Estimated by a model fitted to DFT

{"formula": "beta-Ga2O3", "case": "pair made of substitutional Mo on the Ga site and substitutional P on the Ga site", "xc": "ML-HSE06", "remark": "shallow levels aren't counted", "(2+/3+) defect level below the bottom of the conduction band [eV]": 1.69}
{"formula": "Si", "case": "Pd hopping between interstitial positions, q=+1", "xc": "estimated r²SCAN", "migration barrier [eV]": 0.27}
{"formula": "BeO", "sg": "P63mc", "case": "Cr migration by the interstitial mechanism, wurtzite, charge +2", "xc": "surrogate r²SCAN", "migration barrier [eV]": 1.64}
{"formula": "4H-SiC", "sg": "P63mc", "case": "pair made of substitutional Se on the Si site and antisite Si on the C sublattice", "xc": "ML-predicted HSE06", "binding energy for Se_Si^× + Si_C^× → (Se_Si–Si_C)^× (positive if bound) [eV]": 1.24}
{"formula": "O1 Zn1", "case": "pair made of substitutional Ga on the Zn site and C in an interstitial position", "xc": "surrogate HSE06", "binding energy for EF at midgap (positive if bound) [eV]": -0.5}
{"formula": "theta-Al2O3", "sg": "C2/m", "case": "Ba on Al's site next to interstitial Li", "xc": "ML-estimated HSE06", "remark": "shallow levels aren't counted", "(+/2+) defect level above the top of the valence band [eV]": 0.68}
{"formula": "ZnSe", "sg": "F-43m", "case": "In migration by the interstitial mechanism, zinc-blende, charge +1", "xc": "surrogate r²SCAN", "migration barrier [eV]": 0.92}
{"formula": "CuAu-I ordered In0.5Ga0.5As", "case": "pair made of substitutional B on the Ga site and an In vacancy defect, an ordered alloy", "xc": "estimated HSE06", "binding energy for B_Ga^× + v_In^× + h⁺ → (B_Ga–v_In)^• (positive if bound) [eV]": 0.08}
{"formula": "rutile TiO2", "case": "vacancy-mediated Br diffusion on the O sublattice, q=+3", "xc": "ML-estimated r²SCAN", "migration barrier [eV]": 1.78}
{"formula": "Ga1 In1 O4 Zn1", "sg": "P2/m", "case": "pair made of antisite Zn on the Ga sublattice and N in an interstitial position, an ordered alloy", "xc": "ML-estimated HSE06", "binding energy for Zn_Ga′ + N_i^× → (Zn_Ga–N_i)′ (positive if bound) [eV]": 0.15}
{"formula": "C", "sg": "Fd-3m", "case": "pair made of a substitutional Ge impurity and a single vacancy", "xc": "ML-HSE06", "remark": "shallow levels aren't counted", "(2-/-) defect level above the top of the valence band [eV]": 3.04}
{"formula": "baddeleyite (ZrO2)", "case": "pair made of substitutional P on the O site and vanadium in an interstitial position", "xc": "estimated HSE06", "binding energy for P_O^••••• + vanadium_i^••• → (P_O–vanadium_i)^•••••••• (positive if bound) [eV]": -1.61}
{"formula": "wurtzite GaN", "sg": "P63mc", "case": "In on Ga's site next to Si on N's site", "xc": "surrogate HSE06", "binding energy for neutral pair from neutral constituents (positive if bound) [eV]": 0.07}
{"formula": "AlAs", "sg": "F-43m", "case": "Co migration by the interstitial mechanism, zinc-blende, charge +1", "xc": "ML-r²SCAN", "migration barrier [eV]": 0.61}
{"formula": "As1 Ga1", "case": "W hopping between interstitial positions, q=0", "xc": "ML-r²SCAN", "migration barrier [eV]": 1.19}
{"formula": "zinc-blende Si0.5Ge0.5", "case": "pair made of Be in an interstitial position and H in an interstitial position, an ordered alloy", "xc": "ML-predicted HSE06", "remark": "shallow levels aren't counted", "(-/+) defect level above the top of the valence band [eV]": 0.92}
{"formula": "α-quartz SiO2", "case": "pair made of substitutional Sc on the Si site and K in an interstitial position", "xc": "ML-HSE06", "remark": "shallow levels aren't counted", "(2-/0) defect level above the top of the valence band [eV]": 7.3}
{"formula": "Ga1 P1", "case": "Ca hopping between interstitial positions, q=+2", "xc": "surrogate r²SCAN", "migration barrier [eV]": 1.44}
{"formula": "2H-WSe2", "sg": "P63/mmc", "case": "Zn on W's site next to interstitial Fe", "xc": "ML-predicted HSE06", "remark": "shallow levels aren't counted", "(0/+) defect level above the top of the valence band [eV]": 0.14}
{"formula": "β-Si3N4", "sg": "P63/m", "case": "Ga on N's site next to interstitial H", "xc": "ML-estimated HSE06", "remark": "shallow levels aren't counted", "(2-/-) defect level above the top of the valence band [eV]": 5.06}
{"formula": "zircon-type HfSiO4", "case": "Mn hopping between interstitial positions, q=0", "xc": "ML-estimated r²SCAN", "migration barrier [eV]": 0.59}
{"formula": "alpha-quartz GeO2", "sg": "P3121", "case": "pair made of substitutional Mg on the Ge site and substitutional Si on the O site", "xc": "surrogate HSE06", "binding energy for Mg_Ge^× + Si_O^•••• → (Mg_Ge–Si_O)^•••• (positive if bound) [eV]": 7.1}
{"formula": "In1 P1", "case": "pair made of substitutional F on the P site and substitutional Ti on the In site", "xc": "estimated HSE06", "remark": "shallow levels aren't counted", "(2+/3+) defect level above the top of the valence band [eV]": 0.36}
{"formula": "cubic Y2O3", "sg": "Ia-3", "case": "pair made of substitutional C on the Y site and substitutional Ti on the Y site", "xc": "ML-HSE06", "remark": "shallow levels aren't counted", "(3+/4+) defect level above the top of the valence band [eV]": 0.16}